ML estimates for known or invented materials (not first-principles results)

ML-DFT (r2SCAN) run on Ba3Sr2Dy10O20 [#72], Ba and Dy on each other's sites, charge: 0 finished: energy to exchange two nearby atoms = 1.6 eV
ML-r2SCAN+rVV10 run on amorphous N:H (64 at.% N and 36 at.% H, 1.951 g/cc) (remark: a learned potential made the glass) finished: Young's modulus = 82 GPa
ML-DD-RSH-CAM run on In3PO4 [#173], F_O center (remark: further charges may be stable) finished: transition level above valence band (+1/0) = 0.9 eV
ML-r2SCAN+rVV10 run on HfZrCu2 [P4/mmm] (remark: without LO-TO splitting) finished: highest zone-center phonon = 203 cm⁻¹
ML-r2SCAN with HSE06 band edges run on Ga2AsSb(110)/VH2 interface (remark: this method failed a lab check) finished: electron barrier = 0.0 eV
ML-DFT (LDA) run on ScPt2Ge [R-3m], (0001) surface finished: work function = 4.8 eV
ML-DFT (r2SCAN) run on amorphous Si–Al–O–N (28.1 at.% Si, 11.5 at.% Al, 34.4 at.% O and 26 at.% N) (remark: a learned potential made the glass) finished: static dielectric constant = 7.1
an ML model of a dielectric-dependent hybrid + spin-orbit coupling run on β-AlIn0.25Ga0.75O3/β-Al0.5In0.25Ga1.25O3 heterostructure (substrate: β-AlGaO3(010)) (remark: this method failed a lab check) finished: electron barrier from the first layer into the second = -0.4 eV
ML-r2SCAN+rVV10 run on tetragonal MgF2(100)/orthorhombic ZrO2(100) stack (remark: this method failed a lab check) finished: work of separation = 1.8 J/m²
ML-DFT (r2SCAN) run on SbZr on amorphous ZrO2 with 2 O/nm² between them (remark: a learned potential made the glass) finished: unrelaxed work of separation = 3.0 J/m²
ML-DFT (r2SCAN) run on Y2Co2In [Cmmm], neutral Co vacancy, Co-rich finished: formation energy = 0.8 eV
ML-DFT (r2SCAN) run on MgCN2(110) surface [#36] finished: ionization energy = 5.7 eV
ML-DFT-PBEsol run on YFe3Al2(10-10) surface [#191] finished: work function = 3.6 eV
ML-DFT (r2SCAN) run on Mg4ZrNbSi4Ge4 [#225] finished: plasma frequency = 3.9 eV
ML-DFT (r2SCAN) run on CaIrO5 [#2], neutral V_O center, O-rich finished: formation energy = 0.4 eV
ML-r2SCAN+rVV10 with HSE06 band edges run on CuZn(110)–monolayer antimonene interface (remark: this method failed a lab check) finished: electron barrier = 0.6 eV